# ML estimates for materials that may not exist (not simulated directly)

glassy tellurium zinc oxide (Zn/(Te+Zn) = 0.27) was studied in ML-r2SCAN (remark: a learned potential made the glass), where its static relative permittivity ε<sub>r</sub> equals 18.7.

Within ML-r2SCAN, glassy magnesium silicon oxide (Si/(Mg+Si) = 0.45) (remark: a learned potential made the glass) is found to have a static relative permittivity ε<sub>r</sub> of 7.38.

Within ML-r2SCAN, glassy Ga/Sn-doped In<sub>2</sub>O<sub>3</sub> (14 cation % Ga and 10 cation % Sn) (remark: a learned potential made the glass) is found to have a static relative permittivity ε<sub>r</sub> of 15.6.

amorphous Ti48La33Al19 oxide was studied in ML-r2SCAN (remark: a learned potential made the glass), where its static relative permittivity ε<sub>r</sub> equals 22.0.

Within ML-r2SCAN, glassy Ge–Si–Te (44 at.% Ge, 28 at.% Si and 28 at.% Te) (remark: a learned potential made the glass) is found to have a static relative permittivity ε<sub>r</sub> of 19.7.

Within ML-r2SCAN, amorphous P60Si21Al19 oxynitride with 28% N (remark: a learned potential made the glass) is found to have a static relative permittivity ε<sub>r</sub> of 5.50.

glassy silicon hafnium oxide (Si<sub>0.7</sub>Hf<sub>0.3</sub>O<sub>2</sub>) was studied in ML-r2SCAN (remark: a learned potential made the glass), where its static relative permittivity ε<sub>r</sub> equals 6.33.

Within ML-r2SCAN, amorphous Al44Sn33Ni23 oxide (remark: a learned potential made the glass) is found to have a static relative permittivity ε<sub>r</sub> of 11.8.

Within ML-r2SCAN, glassy Si<sub>0.934</sub>N<sub>0.066</sub>:H (24 at.% H, 2.162 g/cc) (remark: a learned potential made the glass) is found to have a static relative permittivity ε<sub>r</sub> of 13.4.

amorphous Ge83Ni12Te5 oxide was studied in ML-r2SCAN (remark: a learned potential made the glass), where its static relative permittivity ε<sub>r</sub> equals 6.49.

Within ML-r2SCAN, glassy indium tin aluminum oxide (Sn/(In+Sn+Al) = 0.23, Al/(In+Sn+Al) = 0.15) (remark: a learned potential made the glass) is found to have a static relative permittivity ε<sub>r</sub> of 14.9.

glassy lanthanum strontium oxide (Sr/(La+Sr) = 0.41) was studied in ML-r2SCAN (remark: a learned potential made the glass), where its static relative permittivity ε<sub>r</sub> equals 20.1.